Machine-learning estimates, not calculations

Crystal, Theory, Remark, Result
TiSi2(001) (Fddd) on top of trigonal SrMg2Sb2(0001), ML-estimated r2SCAN+rVV10, this method failed a lab check: work of separation, ideal work of separation (W_sep) 1.56 J/m^2
P63/mmc Ru(10-10) on P4/mmm SrNb4O6(001), ML-estimated r2SCAN+rVV10, -, ideal work of separation (W_sep) 2.54 J/m^2
α-Pt2Si(112) on top of hexagonal Ru(10-10), ML-estimated r2SCAN+rVV10, -, ideal work of separation (W_sep) 4.73 J/m^2
Nb(110) on MgB-ended MgB2(10−14) (aluminium diboride structure), ML-estimated r2SCAN+rVV10, "this method has passed no lab check, and failed one on pairs that react", separation work 3.2 J/m^2